Approximate values from a learned model for materials that may not exist (not calculations)

CsCa2LaI8 (No. 2) by ML-r²SCAN+rVV10 shifted to the HSE06 gap → linear absorption coefficient (direct transitions, 589 nm) 0 per μm
FeYO3 (No. 62), yttrium vacancy (VY), Δμ at the growth limit of lowest defect ΔHf by ML-r²SCAN with HSE06 band edges (remark: further charges may be stable) → defect formation energy at the valence band maximum (q = -1) 5.7 eV